Estimates for ideal, clean interfaces

Pnma SrHfO3(010) on P63/mmc InGaO3(11-20) by ML-r2SCAN+rVV10 → work of separation 2.2 J/m²
ZnGeAs₂(110) (I4̄2d) with a Co₂MnGe(111) (Fm3̄m) overlayer by ML-r2SCAN+rVV10 (remark: this method failed a lab check: work of separation) → work of separation 2.63 J/m²
RuAl(100) (Pm3̄m) with a ZrAl₃(101) (I4/mmm) overlayer by ML-r2SCAN+rVV10 → work of separation 5.61 J/m²
MgGeP₂(001) (I4̄2d) with a Cu₂CdGeSe₄(001) (I4̄2m) overlayer by ML-r2SCAN+rVV10 → work of separation 0.85 J/m²
I-4 Cu2ZnSnSe4(100) on Pnma CaSnO3(010) by ML-r2SCAN+rVV10 → work of separation 0.49 J/m²
RuIn₃(101) (P4₂/mnm) with a Ta₅Si₃(110) (I4/mcm) overlayer by ML-r2SCAN+rVV10 (remark: this method failed a lab check: work of separation) → work of separation 3.49 J/m²
MgF₂(100)/Cu₃Au(111) interface by ML-r2SCAN+rVV10 (remark: this method failed a lab check: a work of adhesion's change between two substrates) → work of separation 0.42 J/m²
W₂B(101) (I4/mcm) with an Ag₃Sn(001) (Pmmn) overlayer by ML-r2SCAN+rVV10 → work of separation 2.67 J/m²
ScPtSb(110) (F4̄3m) with a Rh₂P(110) (Fm3̄m) overlayer by ML-r2SCAN+rVV10 (remark: this method failed a lab check: work of separation) → work of separation 2.47 J/m²
SrZn₂P₂(101̄1) (P3̄m1) with a Ti₃AlC₂(0001) (P6₃/mmc) overlayer by ML-r2SCAN+rVV10 (remark: this method failed a lab check: work of separation) → work of separation 2.21 J/m²
ZrMo₂(100) (Fd3̄m) with a TmTl(100) (Pm3̄m) overlayer by ML-r2SCAN+rVV10 → work of separation 3.53 J/m²
polar orthorhombic hafnia-type HfO₂(210)/Ti(0001) interface by ML-r2SCAN+rVV10 (remark: this method failed a lab check: a work of adhesion's change between two substrates) → work of separation 2.51 J/m²
RbNdO₂(101̄4) (R3̄m) with a SrPd₂(110) (Fd3̄m) overlayer by ML-r2SCAN+rVV10 (remark: this method failed a lab check: work of separation) → work of separation 1.04 J/m²
Te₃SeO₈(001) (P1̄) with a Sc₂Te₃(001) (Fddd) overlayer by ML-r2SCAN+rVV10 → work of separation 0.49 J/m²
YbIn(111) (Pm3̄m) with a Cu₃Au(110) (Pm3̄m) overlayer by ML-r2SCAN+rVV10 → work of separation 2.55 J/m²
CaSnO₃(0001) (R3̄) with a MgSiN₂(010) (Pna2₁) overlayer by ML-r2SCAN+rVV10 → work of separation 1.39 J/m²
Ba(110) on B-ended TaB2(0001) (aluminium diboride structure) by ML-r2SCAN+rVV10 (remark: this method has passed no lab check, and failed one on pairs that react) → work of separation 2.59 J/m²
Ti-terminated Ti₃AlC₂(0001)/Pt(111) interface by ML-r2SCAN+rVV10 (remark: this method has passed no lab check, and failed one on pairs that react) → work of separation 6.14 J/m²
Be(0001) on OsO2(101) (rutile structure) by ML-r2SCAN+rVV10 (remark: this method has passed no lab check, and failed one on pairs that react) → work of separation 3.82 J/m²
Ni₂Si(101) (Pnma) with a Ta₂B(101) (I4/mcm) overlayer by ML-r2SCAN+rVV10 → work of separation 4.65 J/m²
Pnnm RuSb2(110) on P42/mnm MgF2(110) by ML-r2SCAN+rVV10 → work of separation 0.35 J/m²
Pt₃Si(110) (C2/m) with a ScPt(111) (Pm3̄m) overlayer by ML-r2SCAN+rVV10 → work of separation 3.74 J/m²
Fm-3m Au(110) on P63/mmc SrIn2P2(0001) by ML-r2SCAN+rVV10 (remark: this method failed a lab check: work of separation) → work of separation 2.2 J/m²
Bi₂In₄S₉(001) (P2₁/m) with a RuB₂(110) (Pmmn) overlayer by ML-r2SCAN+rVV10 (remark: this method failed a lab check: work of separation) → work of separation 1.75 J/m²
BaH₂(001) (Pnma) with an YSi₂(112̄0) (P6/mmm) overlayer by ML-r2SCAN+rVV10 (remark: this method failed a lab check: work of separation) → work of separation 0.95 J/m²
Ta₂O₅(100)/Ca(001) interface by ML-r2SCAN+rVV10 (remark: this method failed a lab check: a work of adhesion's change between two substrates) → work of separation 1.74 J/m²
Xe(111) (Fm3̄m) with a HfSe₃(001) (P2₁/m) overlayer by ML-r2SCAN+rVV10 → work of separation 0.15 J/m²
Pmn21 WTe2(001) on P6/mmm ThNi2(0001) by ML-r2SCAN+rVV10 → work of separation 1.42 J/m²
Ba₂PbO₄(001) (I4/mmm) with a CoGe(001) (C2/m) overlayer by ML-r2SCAN+rVV10 (remark: this method failed a lab check: work of separation) → work of separation 1.76 J/m²
Im-3m W(110) on Cmcm ScSi(010) by ML-r2SCAN+rVV10 → work of separation 3.49 J/m²
BaTiO₃(110) (P4mm) with a CrN(100) (Fm3̄m) overlayer by ML-r2SCAN+rVV10 → work of separation 1.34 J/m²
Pm-3m ScAl3(110) on Pnma CaSnO3(001) by ML-r2SCAN+rVV10 (remark: this method failed a lab check: work of separation) → work of separation 3.26 J/m²